- indium monoselenide (P6₃/mmc, #194), Br_Se: ML-r²SCAN+rVV10 with HSE06 band edges (remark: further charges may be stable) transition level above valence band (+1/0) 1.2 eV
- magnesium niobate (C2/m, #12), Nb_Mg: ML-HSE06 (remark: further charges may be stable) transition level above valence band (+1/0) 4.2 eV
- CsBF4 (Pnma), O on F's site: ML-r²SCAN with HSE06 band edges (remark: further charges may be stable) transition level above valence band (+1/0) 2.0 eV
- BeZn₃Se₄ (P4̄m2, #115), Ga_Be: ML-HSE06 (remark: further charges may be stable) transition level above valence band (+1/0) 2.8 eV
- Zr3Mg2S8 (C2/m), S vacancy: ML-r²SCAN+rVV10 with HSE06 band edges (remark: further charges may be stable) transition level above valence band (+1/0) 2.0 eV
- SrLa2Al2O7 (I4/mmm), N on O's site: ML-HSE06 (remark: further charges may be stable) transition level above valence band (+1/0) 1.1 eV
- Al₄SnO₇ (Pmn2₁, #31), Si_Al: ML-HSE06 (remark: further charges may be stable) transition level above valence band (+1/0) 3.9 eV
- Cs₈CaAs₈Pb₇S₃₂ (P2/m, #10), Cl_S: ML-HSE06 (remark: further charges may be stable) transition level above valence band (+1/0) 1.3 eV